None of the values below was calculated or measured; each is a machine-learned estimate of what the named method would yield. Some random noise has been added.

Note that the surrogate r2SCAN best-site segregation energy for a single Ag interstitial at the Ge(001) face beneath a layer of amorphous La0.6Al0.4O1.5 (remark: an idealized interface; a learned potential made the glass) is -1.8 eV.
The value we adopt for the surrogate r2SCAN bulk-to-interface segregation energy of B at an interstitial site at the interface that Si(110) forms with TaB (remark: an idealized interface) is -3.41 eV.
Within surrogate r2SCAN, the best-site segregation energy for Zn occupying one Si site where Au2Ga meets Si(001) (remark: an idealized interface) comes to -1.4 eV.
With surrogate r2SCAN, the segregation energy per dopant atom for a substitutional In atom located at the Si(111)/NbGe2 (CrSi2 type) boundary (remark: an idealized interface) is about -1.7 eV.
This section concerns a single B interstitial at the interface between PdSi and Si(110) (remark: an idealized interface), whose bulk-to-interface segregation energy in surrogate r2SCAN is -2.5 eV.
System: Bi at a site normally held by Si in the interfacial region of amorphous Al2Hf2O7/Si(001) (remark: an idealized interface; a learned potential made the glass); functional: surrogate r2SCAN; segregation energy: -0.2 eV.
The surrogate r2SCAN number for the segregation energy (negative when the best interface site is more stable than a site inside the semiconductor) of Hf2Si on SiGe(001) with substitutional N at the interface (remark: an idealized interface) is -4.0 eV.
We report the surrogate r2SCAN interfacial dopant segregation energy for an interface between Ni2Si and Ge(001) containing substitutional Al (remark: an idealized interface) as about -0.49 eV.
Density functional theory with surrogate r2SCAN puts the energy of segregation (dopant at the optimal interface site minus dopant in the semiconductor) for an extra Ti atom between lattice sites at an interface site in the Pd3P (relaxed from COD 1539070)/SiGe(001) stack (remark: an idealized interface) at about -2.1 eV.
Surrogate r2SCAN puts the interface segregation energy (lowest-energy interface site minus semiconductor bulk site) for one W atom in an interstitial position at the interface of amorphous SnO2 on Si(001) (remark: an idealized interface; a learned potential made the glass) at -0.1 eV.
Applied to Zr2Cu on Si(111) with an extra Ag atom between lattice sites at the interface (remark: an idealized interface), surrogate r2SCAN gives the interfacial dopant segregation energy as -1.7 eV.
The segregation energy per dopant atom for a single Sn atom replacing Si where VPt3 meets SiGe(001) (remark: an idealized interface), according to surrogate r2SCAN, is -0.64 eV.
In the case of Zn on a host lattice site in the interfacial region of ScSi/Si(111) (remark: an idealized interface), the segregation energy (minimum dopant energy over interface sites minus its energy within the semiconductor) from surrogate r2SCAN is -1.87 eV.
The surrogate r2SCAN number for the dopant segregation energy (best interface site relative to the semiconductor interior, negative if the interface is preferred) of Zn at an interstitial site where NiGe meets Si(001) (remark: an idealized interface) is -2.1 eV.
The short answer is that the surrogate r2SCAN interfacial segregation energy for P on the Ge sublattice at the LaIr2 (relaxed from COD 2310884)/Ge(001) interface (remark: an idealized interface) is about -1.8 eV.
The value we adopt for the surrogate r2SCAN segregation energy (best interface site versus semiconductor bulk, negative values favour pile-up) of substitutional Se at the Ge(001) face beneath a layer of Lu3Si5 (AlB2 type with ordered vacancies) (remark: an idealized interface) is -3.1 eV.
Density functional theory with surrogate r2SCAN puts the bulk-to-interface segregation energy for Mg at a site normally held by Si at the interface of YGe on SiGe(001) (remark: an idealized interface) at -1.27 eV.
Checked the surrogate r2SCAN interface segregation energy (referenced to the dopant inside the semiconductor, negative if the best interface site attracts it) for a single B interstitial in the interfacial region of YRh5/Si(110) (remark: an idealized interface) and got -4.1 eV.
